Machine-learning estimates, not calculations

surrogate r²SCAN+rVV10 gives hexagonal NbN(10-11)/cubic Ta(110) a W_sep of 4.62 J m-2.